Properties predicted by machine learning for possibly hypothetical materials (not calculations).

ML-DFT-r2SCAN run on AgHg2AlSe4 (I-4) finished: shear modulus = 15.2 GPa
an ML model of the study of a defect (r2SCAN, against HSE06's band edges) run on mullite-type Bi2Ga4O9, Sn-on-Bi substitution (remark: further charges may be stable) finished: defect formation energy E_f (EF at midgap, most favorable chemical potentials) = 1.49 eV
ML-DFT-r2SCAN run on Ta (Im-3m), dilute Ti solute finished: solution energy relative to the elemental solute = 0.30 eV
ML-r2SCAN, from the Fermi surface run on Sc17TiB36 (R-3m) finished: mean plasma energy ħω_p = 3.59 eV
ML-HSE06 with spin–orbit coupling run on In0.1875Al0.75Ga0.0625P/MgS0.4375Se0.5625 on Ge(110) (remark: this method failed a lab check) finished: valence band offset of In0.1875Al0.75Ga0.0625P with respect to MgS0.4375Se0.5625 = 1.38 eV
ML-DFT-HSE06 run on Cr5S2Se6 (P-3m1) finished: estimated energy band gap = 0.00 eV
ML-DFT-HSE06 run on Ba(OH)2·H2O (Pmc21) finished: optical permittivity ε_opt = 2.55
ML-RPBE run on B2Ti3Zr (P6/mmm), (10-13)-oriented surface finished: E_ads(N) from RPBE = -3.00 eV
ML-r2SCAN+rVV10 with HSE06 band edges run on CdSe(110) [F-43m] with a NbAs(001) [I41md] overlayer (remark: this method failed a lab check) finished: Ec − EF at the interface = -0.17 eV
ML-r2SCAN+rVV10 run on amorphous Mg54Zn25Hf18In3 oxide (remark: a learned potential made the glass) finished: density ρ = 5.36 g/cc
ML-DFT-r2SCAN run on Ca3S4Sr (Pmmm) finished: me* = 0.43 m_0
ML-DFT-HSE06 run on Zn8Te7O (F-43m) finished: estimated energy band gap = 0.73 eV
ML-r2SCAN+rVV10 run on non-crystalline Hf–Al–Zn–O (18.6 at.% Hf, 14.5 at.% Al, 4.1 at.% Zn and 62.9 at.% O) (remark: a learned potential made the glass) finished: Young's modulus E = 148 GPa
ML-DFT-r2SCAN run on MgO3Zn2 (Cmc21), (021)-oriented surface, from the bulk band edges finished: valence band maximum below the vacuum level = 6.15 eV
ML-DFT-r2SCAN run on amorphous Ti47Al45Ta8 oxide (remark: a learned potential made the glass) finished: static relative permittivity = 17.6
ML-DFT-HSE06 run on CuNa2PSe2Te2 (I4mm) finished: estimated energy band gap = 0.85 eV
ML-HSE06 with spin–orbit coupling run on In0.1875Ga0.8125As0.625P0.375/GaP interface, (001) orientation, at the in-plane lattice constant of GaAs (remark: this method failed a lab check) finished: valence band offset of In0.1875Ga0.8125As0.625P0.375 with respect to GaP = 0.15 eV
ML-r2SCAN+rVV10 run on In2TeS2 (I41md), S and Te on each other's sites, charge: 0 finished: close anti-site pair energy = 0.22 eV
ML-r2SCAN+U+rVV10 run on Zn2HfF8 (C2/m), (131) surface finished: surface energy per unit area = 0.56 J m⁻²
an ML model of a dielectric-dependent hybrid with spin–orbit coupling run on β-Al0.5Ga1.5O3/β-Al1.25In0.5Ga0.25O3 on β-Al0.25In0.5Ga1.25O3(−201) (remark: this method failed a lab check) finished: valence band offset of β-Al0.5Ga1.5O3 with respect to β-Al1.25In0.5Ga0.25O3 = 0.08 eV
ML-r2SCAN+rVV10 with HSE06 band edges run on Bi(0001)/andalusite-type Al2SiO5(001) interface finished: Ec − EF at the interface = 3.47 eV
ML-r2SCAN+rVV10 with HSE06 band edges run on monolayer SnS on RhTe2 (remark: this method failed a lab check) finished: Ec − EF at the interface = 1.53 eV
ML-r2SCAN with HSE06 band edges run on Ta5Si3 on InGaAs2(001) (remark: this method failed a lab check) finished: Ec − EF at the interface = -0.03 eV
ML-DFT-r2SCAN run on Ca2HfO6Sn (P21/c), (010)-oriented surface finished: valence band maximum below the vacuum level = 6.25 eV